Calculated results with some random noise added

approximate HSE06 hybrid DFT run on monoclinic IGZO (InGaZnO₄) (P2/m), Li_Zn–Al_Ga complex, ordered arrangement of the alloy atoms finished: charge-state transition level (+/0) referenced to the VBM = -0.05 eV
approximate HSE06 hybrid DFT run on diamond cubic silicon (Fd3̄m), Nᵢ–Ge_Si complex finished: charge-state transition level (0/-) referenced to the VBM = 0.61 eV
approximate HSE06 hybrid DFT run on β-gallium oxide, Zn_Ga–C_O complex finished: charge-state transition level (3+/0) referenced to the VBM = 2.61 eV
approximate HSE06 hybrid DFT run on 2H-tungsten diselenide, v_Se–Mo_W complex finished: charge-state transition level (0/-) referenced to the VBM = 1.08 eV
approximate HSE06 hybrid DFT run on monoclinic hafnium oxide, Hᵢ–Mg_Hf complex finished: charge-state transition level (-/3-) referenced to the VBM = 4.61 eV
approximate HSE06 hybrid DFT run on θ-Al2O3 (C2/m), vacancy of Al next to interstitial H (remark: v_Al–H_i(-4) may not be converged) finished: charge-state transition level (2-/4-) referenced to the VBM = 6.06 eV
approximate HSE06 hybrid DFT run on C-type yttrium oxide, Al_Y–Al_Y complex finished: charge-state transition level (+/0) referenced to the VBM = 1.09 eV
approximate HSE06 hybrid DFT run on β-silicon nitride, Hᵢ–O_N complex (remark: the host may rearrange around O_N–H_i(0)) finished: charge-state transition level (0/2-) referenced to the VBM = 5.4 eV
approximate HSE06 hybrid DFT run on wurtzite zinc oxide, S_O–Cu_Zn complex (remark: Cu_Zn–S_O(+4) may not be converged; Cu_Zn–S_O can rearrange into a lower defect) finished: charge-state transition level (4+/2+) referenced to the VBM = 0.28 eV
approximate HSE06 hybrid DFT run on zinc-blende GaAs (F-43m), Ga on As's site next to Mg on Ga's site finished: charge-state transition level (0/-) referenced to the VBM = 0.28 eV
approximate HSE06 hybrid DFT run on monoclinic HZO (HfZrO₄) (Pc), v_Zr–W_Hf complex, ordered arrangement of the alloy atoms (remark: the host may rearrange around W_Hf–v_Zr(+1); a level of W_Hf–v_Zr may be missing) finished: charge-state transition level (+/0) referenced to the VBM = 1.43 eV
approximate HSE06 hybrid DFT run on 4H-silicon carbide, F_C–As_Si complex (remark: at or just beyond a band edge in HSE06) finished: charge-state transition level (3+/2+) referenced to the VBM = -0.18 eV